# Neural-network predictions

ML-r2SCAN meta-GGA run on Nb25As10Rh2Au3 (P21/m) finished: formation energy from the elements = -0.53 eV/atom
ML-r2SCAN meta-GGA run on platinum indium arsenide Pt2In2As (#156) finished: formation energy from the elements = -0.45 eV/atom